None of the values below was calculated or measured; each is a machine-learned estimate of what the named method would yield. Some random noise has been added.

System: an overlayer of Ag(111) on Ti5Si3(10-10) (Mn5Si3 structure) with H at 0.80 monolayer coverage at the buried interface (remark: not checked against measurements); functional: estimated r²SCAN; relaxed work of separation (cost per unit area of detaching the film, with the impurity on the more favourable face): about 1.3 J/m^2.
We report the estimated r²SCAN dopant segregation energy (best interface site relative to the semiconductor interior, negative if the interface is preferred) for the H_i defect located at the SiGe(001)/Ca5Ge3 (relaxed from COD 1525750) boundary (remark: an idealized interface) as -1.4 eV.
Evaluating the segregation energy per atom (most stable interface position minus a position inside the semiconductor) for C on the Si sublattice at the buried interface of Nb3Ge-covered SiGe(110) (remark: an idealized interface) with estimated r²SCAN gives -1.9 eV.
The estimated r²SCAN result for the separation energy per unit area (after relaxation, impurity kept on the side that minimizes the energy) of the Al(111)-on-MgF2(110) (rutile structure) interface carrying 1/2 ML of Cr (remark: not checked against measurements) is about 0.3 J/m^2.
The sequential binding energy (energy with which the preformed neutral cluster holds one further neutral interstitial) obtained with estimated HSE06 for a dopant-vacancy complex of composition Te2V in diamond cubic Si (Fd-3m) after capturing one Zn atom in an interstitial position is 3.6 eV.
System: the interface between TiN(001) and CoSi(001) (FeSi structure) containing 3.9 atoms/nm² of O (remark: this method has passed no lab check, and failed one on pairs that react); functional: estimated r2SCAN+rVV10; relaxed separation work (lower of the values for leaving the impurity on the film or on the substrate): 2.1 J/m^2.
The relaxed separation work obtained with estimated r2SCAN+rVV10 for a film of Pb(111) on Zr-ended Zr2SnC(0001) (211 MAX structure) with 1.29 ML of Cl at the interface (remark: this method has passed no lab check, and failed one on pairs that react) is about 1.1 J/m^2.
Turning to SiO2(101) (α-cristobalite structure) covered first with 11.0 atoms/nm² of F and then with Pt(111) (remark: not checked against measurements), the estimated r²SCAN film-substrate work of separation (including relaxation, with the impurity remaining on the surface where it is more stable) amounts to 0.33 J/m^2.
Modelling Pt3Sn(111) on CaF2(111) (fluorite structure) with 9.0 atoms/nm² of Si where the two meet (remark: this method failed a lab check: a work of adhesion's change between two substrates) with estimated r2SCAN+rVV10, one finds that the interfacial work of separation is 0.5 J/m^2.
We consider F on Ge's site next to Fe on Ge's site in zinc-blende SiGe (F-43m, an ordered alloy), for which the estimated HSE06 pair binding energy (neutral pair from neutral constituents, isolated defects minus complex) is about 1.2 eV.
With estimated r²SCAN, the relaxed work of separation for Pd(001) in contact with RuO2(101) (rutile structure) across an interface containing C impurities at 2.7e14 cm⁻² (remark: not checked against measurements) is 1.4 J/m^2.
We consider a single Be atom replacing Si where NbO (relaxed from COD 1010410) meets Si(111) (remark: an idealized interface), for which the estimated r²SCAN segregation energy is about -2.8 eV.
Next is the interface between Fe(110) and MoB(112) (α-MoB structure) containing 6.1 atoms/nm² of N (remark: not checked against measurements), where estimated r²SCAN puts the film-substrate work of separation (including relaxation, with the impurity remaining on the surface where it is more stable) at 3.2 J/m^2.
In estimated r²SCAN, the interfacial work of separation associated with ZrO2-ended BaZrO3(001) (cubic perovskite structure) coated with Sb(0001), with 6.5 Cl atoms per square nanometre at the boundary (remark: not checked against measurements) is 0.3 J/m^2.
